Estimates from a network trained on simulations for known or invented materials (not simulated directly)

## amorphous Al70Sn16Sb14 oxide
ML-r²SCAN results
remark: a learned potential made the glass
static dielectric constant: 10.6

## a-Ba<sub>21.7</sub>La<sub>20.3</sub>Si<sub>3.2</sub>O<sub>47.7</sub>N<sub>7.1</sub>
ML-r²SCAN results
remark: a learned potential made the glass
static dielectric constant: 21.6